None of the values below was calculated or measured; each is a machine-learned estimate of what the named method would yield. Some random noise has been added.

Question: For the Zn(0001)/Ti-terminated Ti$_{5}$Si$_{3}$(10$\bar{1}$1) stack with 0.38 ML of nitrogen between the layers (remark: this method has passed no lab check, and failed one on pairs that react), what is the relaxed work of adhesion in ML-estimated r²SCAN+rVV10? Answer: about 1.03 J m-2.
In the ML-estimated r²SCAN+rVV10 description of the interface between Tl(0001) and CoSi(001) containing nitrogen at 1.11 monolayer coverage (remark: this method has passed no lab check, and failed one on pairs that react), the work of separation after relaxation is 1.18 J m-2.
System: a layer of Sn(100) on a substrate of MoO$_{2}$($\bar{1}$01) with sulfur impurities at 7.4e14 cm⁻² sandwiched between them (remark: not checked against measurements); functional: ML-estimated r2SCAN meta-GGA; interfacial work of separation: about 0.4 J m-2.
The value we adopt for the ML-estimated r²SCAN+rVV10 relaxed separation work (lower of the values for leaving the impurity on the film or on the substrate) of In(101) on YF$_{3}$(111) with 8.4 atoms/nm² of boron trapped beneath the film (remark: this method failed a lab check: a work of adhesion's change between two substrates) is 0.3 J m-2.
The ML-estimated r2SCAN meta-GGA number for the work of separation (relaxed, with the impurity staying on whichever surface gives the lower energy) of Ni(001) on PtCoO$_{2}$(01$\bar{1}$2) with an amount of sulfur equivalent to 1/3 ML trapped beneath the film (remark: not checked against measurements) is about 0.82 J m-2.
The work of separation that ML-estimated r²SCAN+rVV10 assigns to In(101) in contact with Ta$_{2}$C(0001) across an interface containing carbon at 9.3 atoms per nm² (remark: this method has passed no lab check, and failed one on pairs that react) is 1.7 J m-2.
Within the ML-estimated r²SCAN+rVV10 approximation, the relaxed separation work for the In(101)/Hf-terminated HfB$_{2}$(0001) interface with 3/4 ML of carbon (remark: this method has passed no lab check, and failed one on pairs that react) takes the value 2.3 J m-2.
The interfacial work of separation for CaMoO$_{4}$(001) covered first with a sheet density of 1.2e15 fluorine atoms per cm² and then with Au(001) (remark: not checked against measurements), according to ML-estimated r2SCAN meta-GGA, is 0.45 J m-2.
The ML-estimated r²SCAN+rVV10 functional places the work of separation after relaxation for the AgMg(110)/bixbyite-structured In$_{2}$O$_{3}$(110) interface with chlorine impurities at 2.1e14 cm⁻² (remark: this method failed a lab check: a work of adhesion's change between two substrates) at 1.4 J m-2.
The ML-estimated r²SCAN+rVV10 number for the relaxed interfacial work of separation of a film of Ni(001) on bixbyite-structured In$_{2}$O$_{3}$(110) with chromium at an areal density of 12.4 nm^-2 at the interface (remark: this method failed a lab check: a work of adhesion's change between two substrates) is 3.3 J m-2.
When the NiAl(110)/CoSi$_{2}$(111) stack with fluorine at a coverage of 0.81 ML between the layers (remark: not checked against measurements) is treated with ML-estimated r2SCAN meta-GGA, the work of separation (relaxed, with the impurity staying on whichever surface gives the lower energy) is about 0.5 J m-2.
